ML-r²SCAN+rVV10 predicts that Na3ZrNp2Br6Cl8 in P-31m has a shear modulus of 7 GPa.
ML-r²SCAN+U gives trigonal magnesium manganese oxide (Mg$_{17}$MnO$_{18}$) in No. 164 a shear modulus of 130 GPa.
ML-r²SCAN predicts that orthorhombic ordered GaSi$_{1.5}$Ge$_{1.5}$N in No. 44 has a shear modulus of 69 GPa.
ML-r²SCAN+rVV10 predicts that orthorhombic AcIr$_{2}$In$_{2}$ intermetallic in No. 38 has a shear modulus of 33 GPa.
ML-r²SCAN gives monoclinic Ag$_{5}$In$_{2}$Ga$_{4}$ intermetallic in No. 12 a shear modulus of 18 GPa.
ML-r²SCAN gives tetragonal YLaRh$_{2}$ intermetallic in No. 135 a shear modulus of 25 GPa.
ML-GGA-PBEsol gives orthorhombic YLaMg$_{10}$ intermetallic in No. 47 a shear modulus of 25 GPa.
ML-r²SCAN+rVV10 predicts that monoclinic C$_{6}$H$_{6}$CuN$_{2}$O$_{4}$ in No. 15 has a shear modulus of 11 GPa.
ML-r²SCAN predicts that tetragonal zirconium tantalum carbide (ZrTa$_{2}$C) in No. 129 has a shear modulus of 77 GPa.
ML-r²SCAN+rVV10 predicts that rhombohedral copper indium phosphide (Cu$_{6}$InP$_{3}$) in No. 160 has a shear modulus of 30 GPa.
ML-r²SCAN predicts that orthorhombic Fe8 Ga1 Ir2 Pt3 V2 in No. 47 has a shear modulus of 85 GPa.
ML-r²SCAN predicts that monoclinic Al6 I1 Ni1 O15 Pb1 in No. 12 has a shear modulus of 98 GPa.
ML-r²SCAN gives hexagonal titanium antimonide (Ti$_{3}$Sb$_{4}$) in No. 176 a shear modulus of 34 GPa.
ML-r²SCAN gives hexagonal Hf$_{2}$CdV intermetallic in No. 194 a shear modulus of 44 GPa.
ML-r²SCAN gives orthorhombic B2 C2 Mg1 in No. 60 a shear modulus of 110 GPa.
ML-r²SCAN predicts that monoclinic Ba(BrO$_{3}$)$_{2}$·H$_{2}$O in No. 15 has a shear modulus of 15 GPa.
ML-r²SCAN gives hexagonal ordered Hf$_{3}$Cr$_{3}$In$_{0.5}$Ga$_{0.5}$Te in No. 187 a shear modulus of 59 GPa.
ML-r²SCAN predicts that Zn(IO3)2·H2O in P21/c has a shear modulus of 20 GPa.
ML-r²SCAN gives tetragonal RuRh$_{6}$Ga intermetallic in No. 123 a shear modulus of 135 GPa.
ML-r²SCAN predicts that tetragonal As2 In1 Pd7 Sb2 in No. 139 has a shear modulus of 38 GPa.
ML-r²SCAN predicts that triclinic Co3 Ga1 Ge4 O14 in No. 2 has a shear modulus of 99 GPa.
ML-r²SCAN predicts that Tb9Al2V3Ge10Ir6 in P-4m2 has a shear modulus of 60 GPa.
ML-r²SCAN+rVV10 gives ZnGeSe2 in P-1 a shear modulus of 17 GPa.
ML-r²SCAN gives Ba5Mg8TiP10 in P-6m2 a shear modulus of 35 GPa.